Properties predicted by machine learning for materials that may not exist

Task: estimate the ML-r2SCAN+rVV10 with HSE06 band edges result for the La2Si2O7 (011)/InGaO3 (0001) interface.
Answer: barrier height for holes going from La2Si2O7 to InGaO3 1.05 eV

Task: estimate the ML-r2SCAN+rVV10 with HSE06 band edges result for the GaS (0001)/SrSi6N8 (100) interface.
Answer: barrier height for holes going from GaS to SrSi6N8 1.12 eV

Q: What does ML-r2SCAN+rVV10 with HSE06 band edges give for the RbLaO2 (10-14)/Cu3NbS4 (100) interface, coincidence cell 2?
A: The barrier height for holes going from RbLaO2 to Cu3NbS4 is -0.04 eV.

Task: estimate the ML-r2SCAN+rVV10 with HSE06 band edges result for the RuAl2 (101)/InSb (110) interface.
Answer: barrier height for holes going from RuAl2 to InSb 0.66 eV

Task: estimate the ML-r2SCAN+rVV10 with HSE06 band edges result for P63/mmc MoS2(0001) on Pnma CaZrO3(001).
Answer: barrier height for holes going from MoS2 to CaZrO3 1.40 eV

Task: estimate the ML-r2SCAN+rVV10 with HSE06 band edges result for the Rb2PbCl6 (100)/MgAl2C2 (10-11) interface.
Answer: barrier height for holes going from Rb2PbCl6 to MgAl2C2 -1.97 eV

Task: estimate the ML-r2SCAN+rVV10 with HSE06 band edges result for the LaSF (001)/AlGa3N4 (010) [wurtzite (11-20)] interface.
Answer: barrier height for holes going from LaSF to AlGa3N4 -0.19 eV

Task: estimate the ML-r2SCAN+rVV10 with HSE06 band edges result for the TlSe (110)/trigonal SiO2 (01-11) interface.
Answer: barrier height for holes going from TlSe to SiO2 4.11 eV

Q: What does ML-r2SCAN+rVV10 with HSE06 band edges give for the KNdS2 (10-14)/InP (100) interface, coincidence cell 2 (remark: 4f levels left out)?
A: The barrier height for holes going from KNdS2 to InP is -1.38 eV.

Task: estimate the ML-r2SCAN+rVV10 with HSE06 band edges result for C2/m As2Te3(001) on F-43m VFeSb(110).
Answer: barrier height for holes going from As2Te3 to VFeSb 0.29 eV

Task: estimate the ML-r2SCAN+rVV10 with HSE06 band edges result for the PbF2 (110)/TlInSe2 (110) interface.
Answer: barrier height for holes going from PbF2 to TlInSe2 -2.73 eV

Q: What does ML-r2SCAN+rVV10 with HSE06 band edges give for the PbI2 (0001) [4H polytype]/MgNb2O6 (100) interface?
A: The barrier height for holes going from PbI2 to MgNb2O6 is 0.02 eV.